Estimated by a model fitted to DFT

Compound; Method; W_sep [J m⁻²]
monoclinic Pt3Si(110)/tetragonal MnAl(001) stack; surrogate r²SCAN+rVV10; 4.2